Surrogate-model predictions

* Si-I, N_Si-Ti_Si pair: ML-predicted HSE06 hybrid DFT binding energy Eb (N_Si⁻ + Ti_Si⁰ ⇌ (N_Si–Ti_Si)⁻, > 0 is attractive) 1.17 eV